Surrogate-model predictions

Calculations on a NbSe2 contact to TiS3 monolayer with ML-r²SCAN+rVV10 with HSE06 band edges (remark: this method failed a lab check) yield an n-SBH of 0.85 eV.
With ML-r²SCAN+rVV10 with HSE06 band edges, we obtain for an Al(111) contact to PdSe2 monolayer (remark: this method failed a lab check) an n-SBH of 0.93 eV.
Calculations on a NiSi2(111) contact to PtTe2 monolayer with ML-r²SCAN+rVV10 with HSE06 band edges (remark: this method failed a lab check) yield an n-SBH of 0.81 eV.
With ML-r²SCAN+rVV10 with HSE06 band edges, we obtain for a NbS2 contact to PtTe2 monolayer (remark: this method failed a lab check) an n-SBH of 1.03 eV.
Calculations on a 1T-TaS2 contact to SnS monolayer with ML-r²SCAN+rVV10 with HSE06 band edges (remark: this method failed a lab check) yield an n-SBH of 1.80 eV.
Calculations on monolayer SnS on RhTe2 with ML-r²SCAN+rVV10 with HSE06 band edges (remark: this method failed a lab check) yield an n-SBH of 1.53 eV.
Calculations on an Au(111) contact to PtSe2 monolayer with ML-r²SCAN+rVV10 with HSE06 band edges (remark: this method failed a lab check) yield an n-SBH of 0.80 eV.
With ML-r²SCAN+rVV10 with HSE06 band edges, we obtain for a HfN(100) contact to SnSe2 monolayer (remark: this method failed a lab check) an n-SBH of 0.00 eV.